In place of calculations or measurements, all entries below give a machine-learned model's estimate of what the named method would yield. Some random noise has been added.

The table lists the ML-r2SCAN segregation energy for the phosphorus-on-Si substitution in the interfacial region of Li (bcc)/SiGe(110) (remark: an idealized interface) as -1.5 eV.
Our ML-r2SCAN estimate of the best-site segregation energy for substitutional boron on the Si site at the buried interface of Cr₃Si-covered Si(001) (remark: an idealized interface) is about -0.95 eV.
System: the hafnium interstitial at the boundary between Si(001) and a film of CaAl₂ (remark: an idealized interface); functional: ML-r2SCAN; segregation energy (best interface site versus semiconductor bulk, negative values favour pile-up): about -3.1 eV.
The bulk-to-interface segregation energy obtained with ML-r2SCAN for sulfur substituting for Ge at the Ge(001) face beneath a layer of a-SiO₂ (remark: an idealized interface; a learned potential made the glass) is -1.5 eV.
The ML-r2SCAN prediction for the interfacial segregation energy of the Cu_i defect at the interface of Si(001) with an overlayer of Eu (remark: an idealized interface) is -3.5 eV.
Property: minimum segregation energy (interface minus semiconductor interior, at the most favourable site); system: sulfur on the Si sublattice placed at the a-Si₀.₉Ge₀.₁O₂-on-Si(001) interface (remark: an idealized interface; a learned potential made the glass); ML-r2SCAN value: about -2.50 eV.
ML-r2SCAN | an interface between a-Ca₀.₈Ge₀.₂O₁.₂ and SiGe(001) containing substitutional tin on the Si site (remark: an idealized interface; a learned potential made the glass) | segregation energy per atom (most stable interface position minus a position inside the semiconductor) | about -0.20 eV
With exchange and correlation described by ML-r2SCAN, the segregation energy for an interface between Ir₂Si and SiGe(110) containing a substitutional tin atom (remark: an idealized interface) is -0.24 eV.
Method: ML-r2SCAN; property: interface segregation energy (referenced to the dopant inside the semiconductor, negative if the best interface site attracts it); structure: one scandium atom in an interstitial position at the buried interface of a-AlLaO₃-covered Ge(001) (remark: an idealized interface; a learned potential made the glass); value: about -5.07 eV.
Checked the ML-r2SCAN bulk-to-interface segregation energy for NbCrN on Si(001) with nickel at an interstitial site at the interface (remark: an idealized interface) and got -1.7 eV.
In this work, the best-site segregation energy (interface minus semiconductor interior) for a-Lu₀.₈Ti₀.₂O₁.₆ on Si(001) with zinc at a site normally held by Si at the interface (remark: an idealized interface; a learned potential made the glass) at the ML-r2SCAN level is -0.4 eV.
What does ML-r2SCAN give for the energy of segregation (dopant at the optimal interface site minus dopant in the semiconductor) of an interstitial aluminum atom located at the Si(001)/Ti₂Ga₃ boundary (remark: an idealized interface)? -2.5 eV.
Within ML-r2SCAN, the dopant segregation energy for an interstitial ruthenium atom where NiSi meets SiGe(001) (remark: an idealized interface) comes to -2.5 eV.
The segregation energy for one sodium atom in an interstitial position sitting between the Li film and the Si(111) surface (remark: an idealized interface), according to ML-r2SCAN, is -1.0 eV.
[ML-r2SCAN] The dopant segregation energy for the Ca₂In (relaxed from COD 7222694)/Ge(110) heterointerface hosting the S_Ge substitutional defect (remark: an idealized interface) is -3.92 eV.
Going by ML-r2SCAN, the best-site segregation energy (interface minus semiconductor interior) for an interstitial nickel atom located at the Si₃Ge(001)/a-Al₀.₅Ca₀.₅O₀.₉₁N₀.₂₃ boundary (remark: an idealized interface; a learned potential made the glass) should be 0.1 eV.
